Surrogate-model predictions

Cu₆Sn₅ (100) (C2/c) covered by Cu (110) (Fm-3m) was studied in surrogate r2SCAN+rVV10, where its W_sep equals 2.55 J/m^2.
Within surrogate r2SCAN+rVV10, ZrB₂ (10-11) (P6/mmm) covered by PtSe₂ (0001) (P-3m1) is found to have a W_sep of 1.19 J/m^2.
AlInAs₂ (100) (P-4m2) [zincblende (110)] covered by W (100) (Im-3m) was studied in surrogate r2SCAN+rVV10 (remark: this method failed a lab check: work of separation), where its W_sep equals 3.31 J/m^2.
La (110) (Fm-3m) covered by Ru (10-11) (P6₃/mmc) was studied in surrogate r2SCAN+rVV10, where its W_sep equals 3.72 J/m^2.
Within surrogate r2SCAN+rVV10, Ir (100) (Fm-3m) covered by Sc₅Ge₃ (10-11) (P6₃/mcm) is found to have a W_sep of 4.75 J/m^2.
Within surrogate r2SCAN+rVV10, Fm-3m ZrC(100) on R-3m CdCl2(0001) (remark: this method failed a lab check: work of separation) is found to have a W_sep of 0.45 J/m^2.
Within surrogate r2SCAN+rVV10, Cr₂AlC (0001) (P6₃/mmc) covered by IrGe (011) (Pnma) is found to have a W_sep of 4.01 J/m^2.
La(001) on TaSi2(0001) (C40 structure) was studied in surrogate r2SCAN+rVV10 (remark: this method has passed no lab check, and failed one on pairs that react), where its W_sep equals 2.82 J/m^2.
Within surrogate r2SCAN+rVV10, K₂SiF₆ (110) (Fm-3m) covered by Sb₂S₃ (100) (Pnma) is found to have a W_sep of 0.17 J/m^2.
SrCaGe (001) (Pnma) covered by PdCoO₂ (01-15) (R-3m) was studied in surrogate r2SCAN+rVV10 (remark: this method failed a lab check: work of separation), where its W_sep equals 2.37 J/m^2.
Within surrogate r2SCAN+rVV10, Ta₃AlC₂ (0001) (P6₃/mmc) covered by TiIr₃ (111) (Pm-3m) is found to have a W_sep of 5.94 J/m^2.
Within surrogate r2SCAN+rVV10, P4/mbm Nb3B2(100) on Pmc21 AlGaN2(010) [wurtzite (10-10)] (remark: this method failed a lab check: work of separation) is found to have a W_sep of 2.85 J/m^2.
Fm-3m PaAs(100) on R-3m KLuS2(10-14) was studied in surrogate r2SCAN+rVV10 (remark: this method failed a lab check: work of separation), where its W_sep equals 1.44 J/m^2.
Within surrogate r2SCAN+rVV10, Im-3m K(111) on R-3m RbLuO2(10-14) (remark: this method failed a lab check: work of separation) is found to have a W_sep of 0.24 J/m^2.
Within surrogate r2SCAN+rVV10, Pa-3 PdAs2(111) on R-3m Cs2O(0001) (remark: this method failed a lab check: work of separation) is found to have a W_sep of 0.55 J/m^2.
I4/m Nb5Se4(110) on Pnma BaBr2(100) was studied in surrogate r2SCAN+rVV10 (remark: this method failed a lab check: work of separation), where its W_sep equals 0.4 J/m^2.
Within surrogate r2SCAN+rVV10, Pd₃S (001) (Cmcm) covered by MoC (10-10) (P-6m2) is found to have a W_sep of 3.16 J/m^2.
Pm-3m ZrRh3(111) on R-3m Sb(0001) was studied in surrogate r2SCAN+rVV10, where its W_sep equals 2.38 J/m^2.
InP (100) (F-43m) covered by LaS (100) (Fm-3m) was studied in surrogate r2SCAN+rVV10 (remark: this method failed a lab check: work of separation), where its W_sep equals 1.52 J/m^2.
Within surrogate r2SCAN+rVV10, Ti₃AlN (100) (Pm-3m) covered by HfRu (110) (Pm-3m) is found to have a W_sep of 3.6 J/m^2.
C2/m CuAl(10-1) on R-3m KLaTe2(0001) was studied in surrogate r2SCAN+rVV10 (remark: this method failed a lab check: work of separation), where its W_sep equals 0.41 J/m^2.
NaScO₂ (10-14) (R-3m) covered by Ag₂F (10-10) (P-3m1) was studied in surrogate r2SCAN+rVV10 (remark: this method failed a lab check: work of separation), where its W_sep equals 0.94 J/m^2.
Within surrogate r2SCAN+rVV10, LiF (100) (Fm-3m) covered by Bi₂TeO₅ (100) (Aem2) is found to have a W_sep of 0.35 J/m^2.
Fm-3m Pb(111) on Pm-3m VTc(111) was studied in surrogate r2SCAN+rVV10, where its W_sep equals 2.65 J/m^2.